Compound & Symmetry & System & Method & Remark & Result \\
\hline
melt-quenched amorphous Ge39Sb15Se19S27 (at.%) & - & - & ML-r2SCAN+rVV10 & a learned potential made the glass & density 4.43 g/cm³ \\
Na3Tl3CaBr8 (0001) & R-3m & from the bulk band edges & ML-HSE06 & - & ionization potential 5.98 eV \\